Machine-learning estimates, not calculations

According to ML-r2SCAN+rVV10, cubic KMnF3(111) with a trigonal TiSe2(0001) overlayer (remark: this method failed a lab check: work of separation) has an interfacial work of separation of 0.3 J/m².